Estimates for ideal, clean interfaces

Task: estimate the surrogate r2SCAN+rVV10 result for cubic Ca₃BiN(110) on an orthorhombic LaYO₃(100) substrate.
Answer: work of separation 0.8 J/m2

Task: estimate the surrogate r2SCAN+rVV10 result for TiAl3-type NbGa₃(101) on a γ-Ni(111) substrate.
Answer: work of separation 3.59 J/m2

Q: What does surrogate r2SCAN+rVV10 give for hexagonal Ru(0001) on an orthorhombic GeSe(100) substrate (remark: this method failed a lab check: work of separation)?
A: The work of separation is 1.92 J/m2.

Q: What does surrogate r2SCAN+rVV10 give for F-43m InAs(110) on P42/mnm FeGa3(101)?
A: The work of separation is 1.87 J/m2.

Q: What does surrogate r2SCAN+rVV10 give for I41md NbP(103) on P-3m1 Ag2F(01-11)?
A: The work of separation is 1.51 J/m2.

Task: estimate the surrogate r2SCAN+rVV10 result for the interface between Al₃Sc(111) and VN(001) (remark: this method has passed no lab check, and failed one on pairs that react).
Answer: work of separation 1.87 J/m2

Q: What does surrogate r2SCAN+rVV10 give for Pnma IrGe(011) on P63/mmc Cr2AlC(0001)?
A: The work of separation is 4.01 J/m2.

Q: What does surrogate r2SCAN+rVV10 give for cubic Sc₃InN(100) on a trigonal TiSe₂(0001) substrate?
A: The work of separation is 1.87 J/m2.